Calculated results with some random noise added

According to approximate HSE06 hybrid DFT, V_C-H_i in 4H-silicon carbide has a (+/0) CTL below the CBM of 1.04 eV.